A fitted model's guesses for real and hypothetical materials:

## AlMo12N16(11-21) surface (P321)
ML-r²SCAN results
surface energy per unit area: 2.38 J m⁻²